Estimates, from a fitted model

# ML-estimated bulk modulus [gigapascals]; ML-estimated Debye temperature [K]; ML-estimated melting point [K]; ML-estimated linear thermal expansion coefficient [10⁻⁶/K]
Ba2Hf (space group #227): 17, 113, 1100, 16.0
NdTe6: 30, 146, 940, 16.8
CsP3O8 (space group #15): 28, 300, 920, 22.3
HoO: 150, 361, 2900, 11.5
ErCuGe: 100, 342, 1600, 13.3
cubic CaF3K: 50, 419, 1400, 20.7
TiGe (space group #62): 130, 476, 1800, 10.9
SmSbO4: 160, 427, 2000, 7.3
Al0.9Fe0.1AsO4 (space group #20): 30, 370, 1100, 10.9
Sn0.7V0.3O2: 200, 565, 1900, 5.7
Y2MnRhO8: 150, 442, 1600, 7.9
Mg0.9Mn0.1Cr2O4: 190, 629, 2500, 5.4
Na3V2Ni4: 52, 268, 980, 22.0
LuFeHO3: 120, 378, 1500, 9.3
Na0.9Cs0.1Cl: 24, 280, 990, 40.7
CePt3: 170, 225, 1900, 10.6
Mg4V3AgO12: 110, 534, 1500, 8.2
Ag0.69Ge0.31: 90, 217, 820, 21.7
Gd2Mn2Se3O5: 73, 275, 1500, 10.1
Pr6Br7: 31, 185, 1300, 19.9
Ca1.89Y0.03F1.11: 42, 358, 1300, 24.3
Hf0.99Al0.01O2: 200, 482, 2900, 6.0
CaIrGe3: 100, 250, 1300, 12.8
Cl2O5: 11, 206, 240, 45.6
CaSrSi2O6: 100, 538, 1800, 10.5
BiSb0.135As0.015: 35, 124, 560, 13.3
Na7Cu5S6: 45, 330, 1100, 25.9
Mg(BrO3)2: 21, 279, 600, 37.6
H2Se: 7.9, 166, 300, 26.3
CaScZnBi2O9: 130, 380, 1500, 9.8
Sc2Hg2O5: 120, 285, 1500, 8.7
TiCuF6: 16, 324, 880, 22.1